{"compound": "Zn3Mg2Pt", "space_group": "Cmmm, #65", "system": "neutral V_Zn, under zinc-rich conditions", "method": "ML-r2SCAN", "formation energy [eV]": 0.47}
{"compound": "Bi16CdBa7O32", "space_group": "P4/nmm, #129", "method": "ML-r2SCAN", "bulk modulus [GPa]": 57}
{"compound": "Cl12Fe4NbO32H4P7", "space_group": "P1, #1", "method": "ML-r2SCAN+U", "shear modulus [GPa]": 12.9}
{"compound": "AlSc4O3", "space_group": "P63/mmc, #194", "method": "ML-r2SCAN", "formation energy [eV per atom]": -2.45}
{"compound": "BaCr2(As2O7)2", "space_group": "P-1", "method": "ML-r2SCAN+U", "remark": "without LO-TO splitting", "highest zone-center phonon frequency [cm⁻¹]": 952}
{"compound": "rhombohedral AlF3 (10-14) on a hexagonal ScAl3C3 (0001) substrate", "method": "ML-r2SCAN+rVV10 with HSE06 band edges", "valence offset (film less substrate) [eV]": -7.25}
{"compound": "SrCa3La2Sb2O12", "space_group": "P1", "method": "ML-r2SCAN", "electronic permittivity by r2SCAN": 3.81}
{"compound": "AsSi3", "space_group": "P-4m2, #115", "method": "ML-r2SCAN", "shear modulus [GPa]": 51}
{"compound": "ML MoS2/Mo (110)", "method": "ML-r2SCAN+rVV10 with HSE06 band edges", "remark": "this method failed a lab check", "electron barrier [eV]": 0.75}
{"compound": "Ta3Be2N4(11-20)", "space_group": "P63/mmc, #194", "method": "ML-PBEsol", "work function [eV]": 4.36}
{"compound": "cubic BeS (111)A on a cubic Rb2PtCl6 (111) substrate", "method": "ML-r2SCAN+rVV10 with HSE06 band edges", "valence offset (film less substrate) [eV]": 1.55}
{"compound": "film of orthorhombic GdScO3 (001) on tetragonal ZnSiAs2 (101), coincidence cell 2", "method": "ML-r2SCAN+rVV10", "remark": "this method failed a lab check", "work of separation [J/m²]": 0.95}